Calculated results with some random noise added

[approximate HSE] monoclinic HfO2 in P21/c, La on Hf's site next to a vacancy of O: acceptor ionization energy (0/-) = 3.71 eV